# Learned estimates of DFT results for possibly hypothetical materials (not simulated directly)

ML-r²SCAN+rVV10 with HSE06 band edges gives a tetragonal TiGa3(001)/monoclinic HfO2(10-1) Schottky contact (remark: this method failed a lab check) a hole barrier of 3.98 eV.
ML-r²SCAN+rVV10 with HSE06 band edges gives a body-centered cubic Mo(110)/orthorhombic CaSnO3(001) Schottky contact (remark: this method failed a lab check) a hole barrier of 4.01 eV.